# A fitted model's guesses for possibly hypothetical materials (not calculations)

[ML-r2SCAN+rVV10] FrCsPu₂Sn₄Cl₁₆ [P1̄]: CBM effective mass = 29 mₑ
[ML-r2SCAN] In₂Mo₂Se₂S₃ [P2₁2₁2]: bulk modulus B = 32.3 GPa
[ML-r2SCAN+rVV10 with HSE06 band edges] Cmcm InPO4(011) on P63/mmc MoSe2(0001): E_v(InPO₄) - E_v(MoSe₂) = -3.14 eV
[ML-r2SCAN and r2SCAN+rVV10] Na₂ZnI₄ [Pnma]: static relative permittivity = 5.77
[an ML model of the study of adsorption in HSE06 (starting from r2SCAN's structures)] ThCuGeN (001) surface [P4/nmm]: HSE06-calculated sulfur adsorption energy ΔE_S = -2.07 eV
[ML-r2SCAN] Bi₂Cu₂O₅ [P4₂/m] (remark: without LO-TO splitting): highest-frequency Γ mode without LO–TO splitting = 594 cm^-1
[ML-r2SCAN+D3] amorphous As36Te64 (remark: a learned potential made the glass): E_form = 0.12 eV/atom
[ML-HSE06] a-Al₂O₃-SiO₂-La₂O₃ (molar ratio 51.2:34.7:14) (remark: a learned potential made the glass): predicted band gap including tail states = 5.48 eV
[ML-r2SCAN0] Ba₃MgIrO₆ [Fmm2]: static relative permittivity = 14.7
[ML-r2SCAN] a-Al₂O₃-WO₃-SnO₂-GeO₂ (molar ratio 46:23.4:23.4:7.3) (remark: a learned potential made the glass): zero-frequency dielectric constant = 10.1
[ML-r2SCAN] vanadium [P6₃/mmc], dilute Zn solute: solution energy relative to the elemental solute = -0.06 eV
[ML-GW (G₀W₀@r2SCAN)] In3AlP4 [I-42m]: predicted band gap = 2.17 eV